Estimated by a model fitted to DFT

4H-SiC (P63mc), In on C's site next to interstitial N by estimated HSE06 (remark: shallow levels aren't counted) → (0/-) defect level above the top of the valence band 2.29 eV